- BaThS3 (space group Cmcm): ML-r2SCAN B_0 57 GPa
- rhombohedral MgSc₆Si₂S₁₄ (space group R32), nitrogen replacing sulfur, growth conditions giving the lowest defect formation energy: ML-r2SCAN+rVV10 with HSE06 band edges (remark: further charges may be stable) formation energy with the Fermi level at midgap 1.90 eV
- a-Al₂O₃–La₂O₃–SiO₂–Y₂O₃ (32.5 mol% Al₂O₃, 23.3 mol% La₂O₃, 33.3 mol% SiO₂, 10.8 mol% Y₂O₃): ML-r2SCAN (remark: a learned potential made the glass) per-atom formation energy -3.38 eV/atom
- tetragonal magnesium scandium oxide (MgSc₂O₄) (space group P4₁22), oxygen interstitial: ML-r2SCAN with HSE06 band edges (remark: further charges may be stable) (+1/0) CTL above the VBM 1.03 eV
- NbSr (space group Pmmn), (021) surface: ML-r2SCAN work function 2.67 eV
- amorphous Ta76Co13Al5Si6: ML-r2SCAN (remark: a learned potential made the glass; the modulus is about 15% above a fully relaxed glass's) Young's modulus 155 GPa
- CuNiCoFeO4 (space group P4/nmm), neutral Ni vacancy, Ni-rich: ML-r2SCAN+U defect formation enthalpy ΔH_f 0.86 eV
- rhombohedral MgC₂S₂O₆F₆ (space group R3̄): ML-HSE06+D3 predicted band gap E_g 8.95 eV
- film of MgAs₄(103) (P4₁2₁2) on ZnSe(110) (F4̄3m): ML-r2SCAN+rVV10 with HSE06 band edges valence band step from ZnSe to MgAs₄ 0.85 eV
- film of InS(010) (Pnnm) on BaTiSi₃O₉(0001) (P6̄c2): ML-r2SCAN+rVV10 with HSE06 band edges valence band step from BaTiSi₃O₉ to InS 2.21 eV
- Zr3Te3Se14 (space group P3): ML-r2SCAN+rVV10 effective mass of holes 1.23 m₀
- Ti5Ir3 (space group P4/mmm), (001) surface: ML-RPBE H adsorption energy (RPBE) -0.64 eV